{"formula": "a-SiO₂/a-HfO₂ interface with Lu–Cs oxide interlayer (cation ratio 75:25)", "xc": "ML-r2SCAN", "remark": "a learned potential made the glass; this method failed a lab check; the HfO2 is largely crystalline", "threshold voltage shift ΔVth [V]": -0.626}
{"formula": "Cu₃NiMo₈O₂₈", "sg": "I4/mmm", "xc": "ML-r2SCAN+U", "remark": "without LO-TO splitting", "highest Γ-point phonon frequency [cm-1]": 1034}
{"formula": "SrYAgSe₂S", "sg": "Cmcm", "xc": "ML-HSE06", "predicted bandgap [eV]": 2.25}
{"formula": "AlTi₃Ge₃O₁₂N", "sg": "R3", "xc": "ML-r2SCAN", "remark": "without LO-TO splitting", "highest Γ-point phonon frequency [cm-1]": 882}
{"formula": "Er₃ONTe₂", "sg": "C2/m", "case": "point defect Mg_Er", "xc": "ML-r2SCAN with HSE06 band edges", "remark": "further charges may be stable; 4f levels left out", "(0/-) defect level above the top of the valence band [eV]": 0.10}
{"formula": "a-(GeO₂)₀.₅₈(HfO₂)₀.₂₁(ZrO₂)₀.₂₁", "xc": "ML-r2SCAN+rVV10", "remark": "a learned potential made the glass", "formation energy E_f [eV per atom]": -2.52}
{"formula": "P4/mmm BaNb4O6(001) on I-4 Ni3P(100), fit 2", "xc": "ML-r2SCAN+rVV10", "remark": "this method failed a lab check", "work of separation (WoS) [J m-2]": 1.86}
{"formula": "SiH4Se", "sg": "Amm2", "case": "(100) surface", "xc": "ML-r2SCAN+rVV10", "surface energy per unit area [J m-2]": 0.09}